Estimated by a model fitted to DFT

Within ML-predicted DFT-HSE06, substitutional Be on the Hf site neighboring substitutional Zr on the Hf site (Be_Hf–Zr_Hf) in monoclinic hafnium oxide (remark: shallow levels aren't counted) is found to have a transition level ε(0/+) measured down from the CBM of 4.97 eV.